Estimated by a model fitted to DFT

| Crystal | Theory | Remark | Work of interfacial separation [J/m2] |
|---|---|---|---|
| film of MoC(10-10) (P-6m2) on ScNiSb(110) (F-43m) | ML-predicted r²SCAN+rVV10 | this method failed a lab check: work of separation | 3.1 |
| film of Pt2Si(100) (I4/mmm) on P2O5(100) (Pnma) | ML-predicted r²SCAN+rVV10 | this method failed a lab check: work of separation | 0.23 |
| Fm-3m RbH(100) on I-42m Cu2CdGeTe4(001) | ML-predicted r²SCAN+rVV10 | - | 0.73 |
| film of ZrB2(0001) (P6/mmm) on Ba3V2O8(0001) (R-3m) | ML-predicted r²SCAN+rVV10 | this method failed a lab check: work of separation | 0.44 |